Output of a DFT surrogate for materials that may not exist (not calculations).

| crystal | space group | functional | effective mass of electrons [m_0] |
|---|---|---|---|
| CoSb₂F₈ | #12 | ML-r2SCAN+U | 2.6 |
| AgCeTeS | #166 | ML-r2SCAN+rVV10 | 8 |
| barium magnesium scandium sulfide BaMgSc₄S₈ | #216 | ML-r2SCAN, without spin-orbit coupling, over all directions | 0.7 |
| Ag₂BaSiSe₂S₂ | #5 | ML-r2SCAN+rVV10 | 0.28 |
| sodium barium strontium arsenide Na₄Ba₂SrAs₄ | #71 | ML-r2SCAN | 0.5 |
| ordered K₀.₅Na₀.₅SbSeS | #1 | ML-r2SCAN+rVV10 | 0.5 |
| KSr4Pu2Pb2O14 | Fm-3m | ML-r2SCAN | 5 |
| CsICl2 | P21/c | ML-r2SCAN+rVV10 | 4 |
| cerium erbium thulium telluride Ce₅Er₉Tm₆Te₃₀ | #11 | ML-r2SCAN | 0.9 |
| PbSrGe₂Se₆ | #15 | ML-r2SCAN+rVV10 | 0.7 |
| Ba₂AlGaH₂₈C₈ | #63 | ML-r2SCAN+rVV10 | 0.9 |
| YSb3Se6 | Pmn21 | ML-HSE06 with spin-orbit coupling where it matters, over all directions | 0.4 |
| KH₃PtSe₃O₁₁ | #60 | ML-r2SCAN+rVV10 | 2.2 |
| ScYLaK₃Se₆ | #15 | ML-HSE06 with spin-orbit coupling where it matters, over all directions | 0.7 |
| Rb₂Se₂O₇ | #15 | ML-r2SCAN | 0.7 |
| scandium tungstate | #230 | ML-r2SCAN | 1.7 |
| ordered K₀.₅Na₀.₅GaH₄ | #166 | ML-r2SCAN | 0.6 |
| YAgSe2 | P-3m1 | ML-r2SCAN | 0.6 |
| mercury(II) iodide | #166 | ML-r2SCAN+rVV10 | 0.4 |
| ZrGeF₆ | #55 | ML-r2SCAN | 4 |
| LaCsPo₂ | #113 | ML-r2SCAN+rVV10 | 0.6 |
| ordered Cs₀.₅Rb₀.₅NaWS₄ | #11 | ML-r2SCAN+rVV10 | 2.0 |
| Fe₂Cu₂Ca₃O₅Te₂ | #139 | ML-r2SCAN | 18 |
| Sr2MnAsO6 | I4/m | ML-r2SCAN+U | 0.9 |
| Li3FeCuH6 | P21/m | ML-r2SCAN | 1.0 |
| C₁₁H₈N₃NiS₄ | #2 | ML-r2SCAN+rVV10 | 10 |
| potassium gold thorium telluride KAuThTe₃ | #63 | ML-r2SCAN+rVV10 | 0.9 |
| Pb₃V₂Al₄C₂O₁₀ | #127 | ML-r2SCAN | 1.1 |
| CuGe7V8O32 | Cm | ML-r2SCAN+U | 7 |
| Cs₂SbO₆H₅ | #2 | ML-r2SCAN | 0.5 |
| vanadium iron fluoride V₃Fe₂F₁₃ | #12 | ML-r2SCAN+U | 12 |
| Nb3SeBr6Cl | P3m1 | ML-r2SCAN+rVV10 | 3 |